Machine-learning estimates, not calculations

| Formula | Case | Functional | Binding energy for all-neutral constituents [eV] |
|---|---|---|---|
| bixbyite In2O3 | tellurium replacing an oxygen atom beside a molybdenum atom occupying an indium site | surrogate HSE06 | 0.51 |